Machine-learning estimates, not calculations

| crystal | symmetry | system | theory | remark | result |
|---|---|---|---|---|---|
| zinc-blende GaAs | F-43m | Al_{Ga}-Sn_{Ga} | estimated HSE06 | - | pairing energy for E_F at the VBM (> 0 is attractive) -0.01 eV |
| wurtzite GaN | - | N_{i}-O_{i} | ML-HSE06 | - | pairing energy for (N_{i}-O_{i})⁰ from N_{i}⁰ + O_{i}⁰ (> 0 is attractive) 1.19 eV |
| diamond-cubic Ge | - | Be_{Ge}-H_{i} | estimated HSE06 | - | pairing energy for neutral pair from neutral constituents (> 0 is attractive) 1.79 eV |
| bulk 2H-WSe2 | - | Br_{i} migration, singly negative | estimated HSE06 | - | migration barrier 1.28 eV |
| SiC | F-43m | H migration by the vacancy mechanism, 3C, on Si's site, paired with a vacancy of Si, charge 0 | surrogate HSE06 | - | migration barrier 5.04 eV |
| zinc-blende ZnS | F-43m | Be on Zn's site next to interstitial N | ML-HSE06 | - | pairing energy for (Be_{Zn}-N_{i})⁺ from Be_{Zn}⁰ + N_{i}⁺ (> 0 is attractive) 0.72 eV |
| monoclinic InGaZnO4 | P2/m | N_{O}-Te_{O}, an ordered alloy | ML-predicted HSE06 | shallow levels aren't counted | (2+/+) CTL above the VBM 1.23 eV |
| Cu2O | Pn-3m | W migration by the interstitial mechanism, cuprite, charge +4 | ML-r²SCAN | - | migration barrier 1.28 eV |